Estimates from a network trained on simulations for known or invented materials.

compound & space group & method & density of states at the Fermi level [per eV per atom] \\
\hline
Hf5Fr4Zn4 & I4/m & ML-r2SCAN & 0.587 \\
Nd5Bi3 & P63/mcm & ML-r2SCAN+rVV10 & 0.78 \\